# Properties predicted by machine learning

At the ML-r2SCAN+rVV10 level, the In$_6$Mg$_2$P$_{12}$Sn$_3$Zn (0 1 0) surface [P1] shows a surface energy σ of 0.85 J m⁻².